Surrogate-model predictions

| Formula | Functional | Remark | Work of separation [J/m²] |
|---|---|---|---|
| orthorhombic BaTiO<sub>3</sub>(010) covered by cubic LuPd(100) | ML-predicted r2SCAN+rVV10 | this method failed a lab check: work of separation | 2.69 |
| orthorhombic OsSb<sub>2</sub>(110) covered by tetragonal SnO<sub>2</sub>(100) | ML-predicted r2SCAN+rVV10 | - | 0.63 |
| cubic YbIn(111) covered by cubic CoSi(111) | ML-predicted r2SCAN+rVV10 | - | 2.79 |
| orthorhombic SrNbO<sub>3</sub>(010) covered by cubic Ta(111) | ML-predicted r2SCAN+rVV10 | - | 3.37 |
| Sn-terminated orthorhombic perovskite-structured CaSnO<sub>3</sub>(010)–Ti(0001) interface | ML-predicted r2SCAN+rVV10 | this method failed a lab check: a work of adhesion's change between two substrates | 5.39 |
| tetragonal Fe<sub>2</sub>B(101) covered by orthorhombic Y<sub>4</sub>C<sub>5</sub>(010) | ML-predicted r2SCAN+rVV10 | - | 3.3 |
| P4/mbm V3B2(110) on P6/mmm VB2(10-11) | ML-predicted r2SCAN+rVV10 | - | 5.67 |
| tetragonal Ti<sub>5</sub>Se<sub>4</sub>(110) covered by tetragonal MnAl(001) | ML-predicted r2SCAN+rVV10 | - | 1.7 |
| cubic Pd<sub>3</sub>Sn(110) covered by hexagonal Cr<sub>2</sub>AlC(10-10) | ML-predicted r2SCAN+rVV10 | - | 2.6 |
| tetragonal CaHCl(001) covered by orthorhombic Sb<sub>2</sub>S<sub>3</sub>(100) | ML-predicted r2SCAN+rVV10 | - | 0.23 |
| hexagonal Nb<sub>2</sub>AlC(10-10) covered by hexagonal MgB<sub>2</sub>(10-10) | ML-predicted r2SCAN+rVV10 | - | 3.74 |
| monoclinic Y<sub>2</sub>SiO<sub>5</sub>(20-1) covered by cubic ScPt(110) | ML-predicted r2SCAN+rVV10 | this method failed a lab check: work of separation | 1.48 |
| orthorhombic Ag<sub>2</sub>SO<sub>4</sub>(011) covered by cubic TiCoSb(110) | ML-predicted r2SCAN+rVV10 | - | 1.88 |
| β-NaFeO2-structured LiGaO<sub>2</sub>(100)–Ga(010) interface | ML-predicted r2SCAN+rVV10 | this method failed a lab check: a work of adhesion's change between two substrates | 1.66 |
| tetragonal RuO<sub>2</sub>(110) covered by tetragonal CoGa<sub>3</sub>(001) | ML-predicted r2SCAN+rVV10 | - | 2.37 |
| R-3m Sb(0001) on F-43m ScNiBi(110) | ML-predicted r2SCAN+rVV10 | this method failed a lab check: work of separation | 0.88 |